Q: What does ML-r2SCAN+rVV10 give for amorphous Ge36Sb34Ba30 oxide (remark: a learned potential made the glass)?
A: The Young's modulus (Y) is 51.4 GPa.

Q: What does ML-r2SCAN+rVV10 give for amorphous Sb5Te65Se30 (remark: a learned potential made the glass)?
A: The Young's modulus (Y) is 18.2 GPa.

Task: estimate the ML-r²SCAN result for a-Co-B-Mo (29 at.% B and 23 at.% Mo, balance Co) (remark: a learned potential made the glass; the modulus is about 15% above a fully relaxed glass's).
Answer: Young's modulus (Y) 218 GPa

Task: estimate the ML-r2SCAN+rVV10 result for amorphous Ba39Zr31Si22Ge8 oxide (remark: a learned potential made the glass).
Answer: Young's modulus (Y) 64 GPa

Q: What does ML-r2SCAN+rVV10 give for non-crystalline W-Si-H (26 at.% Si and 4 at.% H, balance W, 2.129 g/cm3) (remark: a learned potential made the glass)?
A: The Young's modulus (Y) is 227 GPa.

Task: estimate the ML-r2SCAN+rVV10 result for amorphous La71Sr29 oxide (remark: a learned potential made the glass).
Answer: Young's modulus (Y) 65 GPa

Task: estimate the ML-r²SCAN result for a-W-Co-Nb (34 at.% Co and 17 at.% Nb, balance W) (remark: a learned potential made the glass; the modulus is about 15% above a fully relaxed glass's).
Answer: Young's modulus (Y) 183 GPa

Task: estimate the ML-r2SCAN+rVV10 result for amorphous Ni88Hf12 oxynitride with 59% N (remark: a learned potential made the glass).
Answer: Young's modulus (Y) 114 GPa